an ML model of a dielectric-dependent hybrid + SOC predicts that β-Ga2O3/β-Al0.75In0.5Ga0.75O3 on β-Al0.25Ga1.75O3(010) (remark: this method failed a lab check) has a band offset CBM(β-Al0.75In0.5Ga0.75O3) − CBM(β-Ga2O3) of -0.08 eV.

an ML model of a dielectric-dependent hybrid + SOC gives β-Al1.5In0.5O3/β-Ga2O3 on β-Al1.25Ga0.75O3(001) (remark: this method failed a lab check) a band offset CBM(β-Ga2O3) − CBM(β-Al1.5In0.5O3) of -0.75 eV.

an ML model of a dielectric-dependent hybrid + SOC predicts that the β-(AlxGa1−x)2O3 (x = 0.375)–β-(AlxGa1−x)2O3 (x = 0.75) heterointerface on a (001) β-Al0.25Ga1.75O3 substrate (remark: this method failed a lab check) has a band offset CBM(β-Al1.5Ga0.5O3) − CBM(β-Al0.75Ga1.25O3) of 0.65 eV.

an ML model of a dielectric-dependent hybrid + SOC predicts that the KxAg1−xTaO3 (x = 0.5)–NaSbO3 heterointerface on a (001) GdScO3 substrate (remark: this method failed a lab check) has a band offset CBM(NaSbO3) − CBM(K0.5Ag0.5TaO3) of -1.32 eV.

an ML model of a dielectric-dependent hybrid + SOC gives the PbZrxSn1−xO3 (x = 0.25)–NaTaxSb1−xO3 (x = 0.5) heterointerface on a (001) SrSnO3 substrate (remark: this method failed a lab check) a band offset CBM(NaTa0.5Sb0.5O3) − CBM(PbZr0.25Sn0.75O3) of 0.15 eV.

an ML model of a dielectric-dependent hybrid + SOC predicts that the Ba0.5Sr0.5Hf0.25Ge0.75O3–KxAg1−xTaO3 (x = 0.5) heterointerface on a (001) PbSn0.5Ti0.5O3 substrate (remark: this method failed a lab check) has a band offset CBM(K0.5Ag0.5TaO3) − CBM(Ba0.5Sr0.5Hf0.25Ge0.75O3) of -0.31 eV.

an ML model of a dielectric-dependent hybrid + SOC predicts that the β-Al0.5In0.25Ga1.25O3–β-(AlxGa1−x)2O3 (x = 0.75) heterointerface on a (010) β-Ga2O3 substrate (remark: this method failed a lab check) has a band offset CBM(β-Al1.5Ga0.5O3) − CBM(β-Al0.5In0.25Ga1.25O3) of 1.24 eV.

an ML model of a dielectric-dependent hybrid + SOC gives the β-(AlxGa1−x)2O3 (x = 0.625)–β-AlxIn1−xGaO3 (x = 0.75) heterointerface on a (−201) β-Ga2O3 substrate (remark: this method failed a lab check) a band offset CBM(β-Al0.75In0.25GaO3) − CBM(β-Al1.25Ga0.75O3) of -0.50 eV.

an ML model of a dielectric-dependent hybrid + SOC gives Ba0.5Sr0.5Hf0.5Sn0.5O3/LaScO3 on PrScO3(001) (remark: this method failed a lab check) a band offset CBM(LaScO3) − CBM(Ba0.5Sr0.5Hf0.5Sn0.5O3) of 0.02 eV.

an ML model of a dielectric-dependent hybrid + SOC gives the LaScO3–LaxBi1−xLuO3 (x = 0.5) heterointerface on a (001) PbSnO3 substrate (remark: this method failed a lab check) a band offset CBM(La0.5Bi0.5LuO3) − CBM(LaScO3) of -1.33 eV.

an ML model of a dielectric-dependent hybrid + SOC gives the β-(AlxGa1−x)2O3 (x = 0.25)–β-Al0.5In0.25Ga1.25O3 heterointerface on a (010) β-Al1.5Ga0.5O3 substrate (remark: this method failed a lab check) a band offset CBM(β-Al0.5In0.25Ga1.25O3) − CBM(β-Al0.5Ga1.5O3) of -0.34 eV.

an ML model of a dielectric-dependent hybrid + SOC gives the La0.5Bi0.5Al0.75Sc0.25O3–Ca0.5Pb0.5Zr0.5Hf0.5O3 heterointerface on a (001) Sr0.5Pb0.5SnO3 substrate (remark: this method failed a lab check) a band offset CBM(Ca0.5Pb0.5Zr0.5Hf0.5O3) − CBM(La0.5Bi0.5Al0.75Sc0.25O3) of 1.07 eV.